According to ML-r²SCAN, the Ni-Al-Sn compound Ni$_6$AlSn in P-42$_1$m, no. 113 has a reflectance (dip in reflectance) of 47.6 %. At the ML-r²SCAN level, Rh$_6$As$_3$Se$_2$O in Ibam, no. 72 shows a states at Fermi level of 0.433 per eV per atom.